amorphous Al72Hf15Si13 oxide was studied in ML-r²SCAN (remark: a learned potential made the glass), where its dielectric constant κ (static) equals 9.3.
amorphous Si0.74P0.22Mg0.04O2.07 was studied in ML-r²SCAN (remark: a learned potential made the glass), where its dielectric constant κ (static) equals 4.11.
Within ML-r²SCAN, amorphous Zn0.66Sn0.2In0.14O1.27 (remark: a learned potential made the glass) is found to have a dielectric constant κ (static) of 14.3.
amorphous N39Si35Bi26 oxide was studied in ML-r²SCAN (remark: a learned potential made the glass), where its dielectric constant κ (static) equals 10.9.
amorphous Ga72Sr22Al6 oxide was studied in ML-r²SCAN (remark: a learned potential made the glass), where its dielectric constant κ (static) equals 11.1.
Within ML-r²SCAN, amorphous Ti0.62Si0.38OxNy (N/(N+O) = 0.32) (remark: a learned potential made the glass) is found to have a dielectric constant κ (static) of 17.9.
amorphous Ti0.72Sc0.28O1.86 was studied in ML-r²SCAN (remark: a learned potential made the glass), where its dielectric constant κ (static) equals 28.3.
amorphous Te0.5Mg0.31Sn0.19O1.69 was studied in ML-r²SCAN (remark: a learned potential made the glass), where its dielectric constant κ (static) equals 14.7.